## WNi4 on top of InAlAs2(110)
ML-r2SCAN results
interfacial energy γ: 0.85 J m-2

## Rh on AlN(000-1)
ML-r2SCAN results
interfacial energy γ: 2.28 J m-2

## Zr2Pd on top of AlP(110)
ML-r2SCAN results
interfacial energy γ: 0.09 J m-2

## PdCu3 on SiGe(001)
ML-r2SCAN results
interfacial energy γ: 0.22 J m-2

## PtGa2 on top of SiGe(110)
ML-r2SCAN results
interfacial energy γ: 0.77 J m-2

## Rh on top of β-Ga2O3(100)
ML-r2SCAN results
interfacial energy γ: 2.51 J m-2

## Pd5B2 on top of AlN(000-1)
ML-r2SCAN results
interfacial energy γ: 1.86 J m-2

## TaAl3 on top of GaN(10-10)
ML-r2SCAN results
interfacial energy γ: 0.89 J m-2

## ErPt3 on c-BN(110)
ML-r2SCAN results
interfacial energy γ: 3.52 J m-2

## TiAl on top of InAlP2(110)
ML-r2SCAN results
interfacial energy γ: 0.25 J m-2

## Ta5Si3 on top of InGaAs2(110)
ML-r2SCAN results
interfacial energy γ: 1.39 J m-2

## ErSi on top of Ga2AsP(001)
ML-r2SCAN results
interfacial energy γ: -0.45 J m-2

## Ta3B4 on top of GaSb(110)
ML-r2SCAN results
interfacial energy γ: 1.58 J m-2

## V3Rh on top of GaAs(001)
ML-r2SCAN results
interfacial energy γ: 0.96 J m-2

## Ti2Ga on top of Ga2AsP(001)
ML-r2SCAN results
interfacial energy γ: 0.26 J m-2

## YAs on 4H-SiC(000-1)
ML-r2SCAN results
interfacial energy γ: 2.27 J m-2